## Ba3Sr3Y2Ga2O12 in R3
ML-r²SCAN shifted to the HSE06 gap results
optical absorption coefficient for vertical transitions at a wavelength of 589 nm: 0.0 per μm

## CoH18K6Li2Mn2Sc in #81
ML-r²SCAN shifted to the HSE06 gap results
optical absorption coefficient for vertical transitions at a wavelength of 589 nm: 0.0 per μm

## CaSb in #61
ML-r²SCAN+rVV10 shifted to the HSE06 gap results
optical absorption coefficient for vertical transitions at a wavelength of 589 nm: 31.0 per μm

## Ba5Sn2Te2 in Cmce
ML-r²SCAN+rVV10 shifted to the HSE06 gap results
optical absorption coefficient for vertical transitions at a wavelength of 589 nm: 33.1 per μm

## F3HNa2O5STe in #14
ML-r²SCAN shifted to the HSE06 gap results
optical absorption coefficient for vertical transitions at a wavelength of 589 nm: 0.0 per μm

## B3S3Cl3 in P63/m
ML-r²SCAN+rVV10 shifted to the HSE06 gap results
optical absorption coefficient for vertical transitions at a wavelength of 589 nm: 0.0 per μm

## C10H12Br6N4O in Fdd2
ML-r²SCAN+rVV10 shifted to the HSE06 gap results
optical absorption coefficient for vertical transitions at a wavelength of 589 nm: 0.0 per μm

## BaSe2 in #139
ML-r²SCAN+rVV10 shifted to the HSE06 gap results
optical absorption coefficient for vertical transitions at a wavelength of 589 nm: 1.4 per μm

## Ca4N2S in #63
ML-r²SCAN shifted to the HSE06 gap results
optical absorption coefficient for vertical transitions at a wavelength of 589 nm: 1.1 per μm

## C6H8F2O3 in P-1
ML-r²SCAN+rVV10 shifted to the HSE06 gap results
optical absorption coefficient for vertical transitions at a wavelength of 589 nm: 0.0 per μm

## Ba3Ge4Nb4O21 in #15
ML-r²SCAN shifted to the HSE06 gap results
optical absorption coefficient for vertical transitions at a wavelength of 589 nm: 0.0 per μm

## La5AuSe8 in I-4
ML-r²SCAN+rVV10 shifted to the HSE06 gap results
optical absorption coefficient for vertical transitions at a wavelength of 589 nm: 0.2 per μm

## Ag2CeI8Sr in #2
ML-r²SCAN+rVV10 shifted to the HSE06 gap results
optical absorption coefficient for vertical transitions at a wavelength of 589 nm: 15.3 per μm

## C4H4O4Sn in #166
ML-r²SCAN shifted to the HSE06 gap + SOC results
optical absorption coefficient for vertical transitions at a wavelength of 589 nm: 0.0 per μm

## CsMnS2O8 in C2/m
ML-r²SCAN+U shifted to the HSE06 gap results
optical absorption coefficient for vertical transitions at a wavelength of 589 nm: 0.0 per μm

## F6GdV in #225
ML-r²SCAN+U shifted to the HSE06 gap results
optical absorption coefficient for vertical transitions at a wavelength of 589 nm: 0.0 per μm